According to ML-r²SCAN+rVV10, the (10-11) surface of Mo16Sn5N12 (P63/mmc) has a surface energy of 2.01 J/m².
At the ML model of a dielectric-dependent hybrid with spin–orbit coupling level, the Y0.5La0.5ScO3–K0.5Ag0.5Ta0.75Nb0.25O3 heterointerface on a (001) Ba0.5Sr0.5Sn0.25Ti0.75O3 substrate (remark: this method failed a lab check) shows a hole barrier from the first layer into the second of -0.31 eV.
At the ML-r2SCAN meta-GGA level, C9H18N4O5 (P2_1, monoclinic) shows a bulk modulus of 16.0 GPa.
At the ML-r²SCAN+rVV10 level, amorphous titanium lanthanum hafnium oxide (Ti0.48La0.34Hf0.18O1.83) (remark: a learned potential made the glass) shows a density of 5.85 g/cm³.
At the ML-r2SCAN meta-GGA level, Ba2Ru2O7 (Ima2) (at 300 K) shows an isotopically pure lattice thermal conductivity of 2.17 W/(m K).
At the ML-r2SCAN meta-GGA level, AsBaK (P-6m2, hexagonal) shows a hole mass of 0.64 m_e.
At the ML-r2SCAN meta-GGA level, Au4BaSi2 (Cmmm, orthorhombic) shows a shear modulus of 29.9 GPa.
At the ML-r²SCAN+rVV10 level, amorphous Si42Se36Te22 (remark: a learned potential made the glass) shows a density of 3.59 g/cm³.